compound; space group; theory; birefringence at long wavelengths
KEuPSe4; P2_1/m, #11; ML-r2SCAN+rVV10 shifted to the HSE06 gap; 0.203
FeMoO3; C2/c, #15; ML-r2SCAN+U shifted to the HSE06 gap; 0.188
LaCuTeSe; P2_1/c, #14; ML-r2SCAN+rVV10 shifted to the HSE06 gap; 0.176
KGeICl2; P2_1/m, #11; ML-r2SCAN+rVV10 shifted to the HSE06 gap; 0.41
NaCr2PaO8; I-4m2, #119; ML-r2SCAN shifted to the HSE06 gap; 0.108
Ba7La2ZrSb4As4; P42/nmc; ML-r2SCAN+rVV10 shifted to the HSE06 gap; 0.117
C6H14LiNO3Zn; P-1, #2; ML-r2SCAN+rVV10 shifted to the HSE06 gap; 0.044
KPbCrCl6; P312, #149; ML-r2SCAN+U+rVV10 shifted to the HSE06 gap; 0.069
SrNdSbS4; Pnma, #62; ML-r2SCAN+rVV10 shifted to the HSE06 gap; 0.158
H4C9ICl6O2F2; P-1; ML-r2SCAN+rVV10 shifted to the HSE06 gap; 0.31
NiMgCl4; P2/m, #10; ML-r2SCAN+U+rVV10 shifted to the HSE06 gap; 0.051
NaInCl4 (sodium tetrachloroindate); P2_12_12_1, #19; ML-r2SCAN+rVV10 shifted to the HSE06 gap; 0.0166
NaAg2F6; C2/c, #15; ML-r2SCAN shifted to the HSE06 gap; 0.80
MnInTiO3; P2_1/m, #11; ML-r2SCAN shifted to the HSE06 gap; 0.36
Rb2BiAcSe4; P2/m, #10; ML-r2SCAN+rVV10 shifted to the HSE06 gap; 0.193
SrPb3Se4; I4/mmm; ML-r2SCAN+rVV10 shifted to the HSE06 gap; 0.152
FrK4GaO4; Pbca, #61; ML-r2SCAN shifted to the HSE06 gap; 0.0122
K2TlFeO4; P2/m, #10; ML-r2SCAN+U shifted to the HSE06 gap; 0.181
Sr4CoCuO8; Cmmm, #65; ML-r2SCAN+U shifted to the HSE06 gap; 0.28
Ge2UCl8; C2/m, #12; ML-r2SCAN+rVV10 shifted to the HSE06 gap; 0.105
K3ScPu2S6; C2/m, #12; ML-r2SCAN shifted to the HSE06 gap; 0.225
TlCeP2S7; P2_1/c, #14; ML-r2SCAN+rVV10 shifted to the HSE06 gap; 0.063
Tl3Cu5O4; P21/c; ML-r2SCAN+U shifted to the HSE06 gap; 0.086
K5Li5Zn5Se4O6; P6_3mc, #186; ML-r2SCAN shifted to the HSE06 gap; 0.045
Ra2H3I; P-3m1, #164; ML-r2SCAN shifted to the HSE06 gap; 0.0197
AlZn3GaFeIrO10; Pm, #6; ML-r2SCAN shifted to the HSE06 gap; 0.39
SrZrGe2O7; C2, #5; ML-r2SCAN+rVV10 shifted to the HSE06 gap; 0.044
Fe5(TeO3)6Br2; P1, #1; ML-r2SCAN+U+rVV10 shifted to the HSE06 gap; 0.142
C4H6N4O; P2_1/c, #14; ML-r2SCAN+rVV10 shifted to the HSE06 gap; 0.32
TeCr2O6; C2/m, #12; ML-r2SCAN+rVV10 shifted to the HSE06 gap; 0.28
LaN5O12; R-3m, #166; ML-r2SCAN shifted to the HSE06 gap; 0.129
Li2SeBr6; P-31m; ML-r2SCAN+rVV10 shifted to the HSE06 gap; 0.071